MnRuS2O8 [Pm, #6] | ML-r²SCAN+U (remark: without LO-TO splitting) | highest-frequency Γ mode without LO–TO splitting: 1217 1/cm
CaBiVO5 [P21/c, #14] | ML-DFT (r2SCAN) | shear elastic modulus: 30.6 GPa
amorphous Si50Al22B17La11 oxide | ML-r²SCAN+rVV10 (remark: a learned potential made the glass) | tensile modulus: 65 GPa
GeOS [P213, #198], S_O, in the growth that favours it most | ML-r²SCAN with HSE06 band edges (remark: further charges may be stable) | midgap formation energy: 0.58 eV
CsLaInO4 [C2/m, #12] | ML-DFT (r2SCAN) | electronic dielectric constant: 3.66
Pr3GaN [Pm-3m, #221], (110) slab | ML-DFT (r2SCAN) | surface energy σ: 1.06 J/m^2
H2TiO3 [P63cm, #185] | ML-r²SCAN+U | shear elastic modulus: 37.8 GPa
In0.125Ga0.875Sb/In0.0625Al0.9375Sb on GaSb(001) | ML-HSE06 with spin–orbit coupling (remark: this method failed a lab check) | conduction band discontinuity ΔE_c (positive if higher in In0.0625Al0.9375Sb): 0.52 eV